A fitted model's guesses for known or invented materials.

Task: estimate the ML-r²SCAN+U+rVV10 result for the (100) surface of Ta4MnNiO12 in Cmmm.
Answer: surface formation energy 1.29 J/m^2

Q: What does ML-r2SCAN meta-GGA give for Ca3Ni20As6(110) in Fm-3m?
A: The surface formation energy is 1.36 J/m^2.

Q: What does ML-r2SCAN meta-GGA give for the (221) surface of ScZr3O in Pm-3m?
A: The surface formation energy is 1.65 J/m^2.

Task: estimate the ML-r2SCAN meta-GGA result for Na2Sc2TeS6(20-1) in C2/m.
Answer: surface formation energy 0.35 J/m^2